HfV₄Mo intermetallic (Pmma, #51), (103)-oriented surface
functional: ML-r²SCAN
work function Φ: 3.90 eV

La₃Fe₂Si₃Au (C2/c, #15), (010)-oriented surface
functional: ML-r²SCAN
work function Φ: 2.91 eV

RbHf3Ge4 (C2/m), (31-1) surface
functional: ML-r²SCAN
work function Φ: 3.63 eV

hafnium manganese germanide (HfMn₂Ge) (I4/mmm, #139), (213)-oriented surface
functional: ML-r²SCAN
work function Φ: 3.89 eV

La₃ZrNi₂ intermetallic (P4/mmm, #123), (001)-oriented surface
functional: ML-r²SCAN
work function Φ: 3.00 eV

calcium copper nitride (Ca₂CuN₂) (I4/mmm, #139), (211)-oriented surface
functional: ML-r2SCAN+rVV10
work function Φ: 2.90 eV

LiIr3 (Pm-3m), (100) surface
functional: ML-r²SCAN
work function Φ: 4.43 eV

ruthenium trioxide (Pm3̄m, #221), (100)-oriented surface
functional: ML-r2SCAN+rVV10
work function Φ: 6.71 eV

La₂Rh₂Au intermetallic (P4/mbm, #127), (221)-oriented surface
functional: ML-r²SCAN
work function Φ: 3.02 eV

iron tantalum boride (Fe₂TaB₂) (Cmmm, #65), (111)-oriented surface
functional: ML-r²SCAN
work function Φ: 4.69 eV

Ca2Cu9Au (Immm), (100) surface
functional: ML-r²SCAN
work function Φ: 3.77 eV

RbAgSnBi₂ intermetallic (I4̄m2, #119), (114)-oriented surface
functional: ML-r2SCAN+D4
work function Φ: 3.65 eV